Compound; Symmetry; Case; Theory; Remark; Result
SrSnOTe; Pnma; -; ML-r²SCAN+rVV10; -; enthalpy of formation -1.7 eV per atom
SrYSiOx glass (Sr:Y:Si = 51:34:15); -; -; ML-r2SCAN; a learned potential made the glass; formation energy -3.3 eV per atom
P63/mmc WSe2(0001) on Pm-3m PbTiO3(100); -; -; ML-r²SCAN+rVV10 with HSE06 band edges; -; valence band step from PbTiO3 to WSe2 1.0 eV
ordered Mg0.5Zn0.5Mo; P4/mmm; -; ML-r2SCAN; -; G-modulus 65 GPa
Mn3Tl3In2Co4O24; P-1; -; ML-r²SCAN+U; -; conduction-band effective mass 3 m_0
Ba30Nb6Ga6Ru3O34; R3m; (11-20) surface; ML-r2SCAN; -; surface energy per unit area 0.6 J/m^2
ScRh2P2 (scandium rhodium phosphide); F222; (010) slab; ML-r2SCAN; -; E_vac − EF 4.4 eV
Sr3HgN; Pm-3m; (111) surface; ML-r2SCAN; -; E_vac − EF 2.9 eV
IrTi3N2 (iridium titanium nitride); P63/mmc; neutral missing N atom (VN), N-rich; ML-r2SCAN; -; E_form 3.3 eV
Hf-Ti-Cu-Au compound HfTiCuAu; P4mm; Au_i diffusion, path: the easiest; ML-r²SCAN on a learned potential's paths; -; diffusion energy barrier 0.3 eV
Cd3O(SeO4)2; P21/m; -; ML-r2SCAN; -; effective mass of holes 3.1 m_0
Ca24Cu2GePt6; Cm; -; ML-r2SCAN; -; predicted band-gap energy 0.0 eV
Ag4RhH5; I4/m; (310) surface; ML-r²SCAN+rVV10; -; surface energy per unit area 0.8 J/m^2
Sr-Eu-Pt compound Sr5EuPt; I4/mmm; (103) slab; ML-RPBE; -; E_ads(N) from RPBE -1.1 eV
Sc-Sn-Ru compound ScSn4Ru15; Fdd2; -; ML-r2SCAN; -; G-modulus 104 GPa
Al-Ge-Sr-O-N glass (cation ratio Al:Ge:Sr = 45:40:15, N/(N+O) = 0.06); -; -; ML-r2SCAN; a learned potential made the glass; formation energy -2.6 eV per atom
Mg impurity in Ni at T = 750 K; -; -; ML-r2SCAN; -; GB segregation free energy -0.6 eV
Ba4Ni4Bi4AsP3Pt4; P4mm; -; ML-r²SCAN+rVV10; -; enthalpy of formation -0.7 eV per atom
Ta-Al-B-O-N glass (cation ratio Ta:Al:B = 57:28:15, N/(N+O) = 0.41); -; -; ML-r²SCAN+rVV10; a learned potential made the glass; formation energy -2.2 eV per atom
Ca-Sn-Bi compound Ca3SnBi4; Pmn21; -; ML-r²SCAN+rVV10; -; predicted band-gap energy 0.0 eV
AgGeSnP3; Cm; -; ML-r2SCAN; without LO-TO splitting; maximum zone-center phonon frequency (no LO-TO splitting) 399 cm-1
Sn6Ge5 (tin germanide); R-3c; neutral missing Sn atom (VSn), Sn-rich; ML-r2SCAN; -; E_form 1.9 eV
amorphous Ti64Sr36 oxide; -; -; ML-r²SCAN with HSE06's shift; "a learned potential made the glass; this method failed a lab check"; predicted Tauc gap energy ET 4.4 eV
Rb2BaNb2O7; C2/m; -; ML-r2SCAN; without LO-TO splitting; maximum zone-center phonon frequency (no LO-TO splitting) 807 cm-1